# Properties predicted by machine learning for possibly hypothetical materials (not first-principles results)

[ML-r2SCAN] Hf2KN3(010) slab [Cmcm, orthorhombic]: ionization potential = 2.89 eV